Estimated by a model fitted to DFT

crystal  functional  remark  work of separation [J/m²]
Pm-3m CoAl(110) on P6/mmm MgB2(0001)  ML-estimated r2SCAN+rVV10  -  4.5
film of hexagonal Mo2GaC(10-12) on rhombohedral NiCl2(0001)  ML-estimated r2SCAN+rVV10  this method failed a lab check: work of separation  0.6
Y(0001)/V-ended V3Si(001) interface  ML-estimated r2SCAN+rVV10  this method has passed no lab check, and failed one on pairs that react  3.1
film of hexagonal ZrB2(11-20) on orthorhombic YBO3(100)  ML-estimated r2SCAN+rVV10  this method failed a lab check: work of separation  1.8
R-3c InF3(11-20) on P-3m1 MgBe2N2(0001)  ML-estimated r2SCAN+rVV10  -  0.9
film of CrB-type NiB(110) on hexagonal NiSb(10-11)  ML-estimated r2SCAN+rVV10  -  3.3
film of hexagonal TaB2(0001) on cubic LaNi2(100)  ML-estimated r2SCAN+rVV10  -  4
film of hexagonal Nb2AlC(0001) on hexagonal NiAs(10-11)  ML-estimated r2SCAN+rVV10  -  4.4
Fm-3m NdS(100) on P-6m2 InSe(0001)  ML-estimated r2SCAN+rVV10  this method failed a lab check: work of separation  0.6
film of hexagonal TaB2(10-12) on orthorhombic Ni2Ge(001)  ML-estimated r2SCAN+rVV10  -  4.3
film of orthorhombic Nb5B6(010) on orthorhombic Na2PtO2(010)  ML-estimated r2SCAN+rVV10  this method failed a lab check: work of separation  2.7
P-6m2 MoC(10-10) on Pa-3 PdAs2(111)  ML-estimated r2SCAN+rVV10  -  2.5